Estimated by a model fitted to DFT

β-Ga2O3 (space group C2/m), W in place of one Ga atom next to a Ga atom at an interstitial site by estimated HSE06 => stabilization energy of the pair in W_Ga(+2) + Ga_i(+3) → W_Ga–Ga_i(+5) -1.75 eV